Q: What does ML-DD-r2SCANH with spin-orbit coupling give for monoclinic Ta2O5 (ditantalum pentoxide) (C2/c)?
A: The predicted band gap E_g is 5.32 eV.

Task: estimate the ML-r2SCAN and r2SCAN+rVV10 result for Ca6Mg4As5Br5 (P-1).
Answer: static dielectric constant 11.9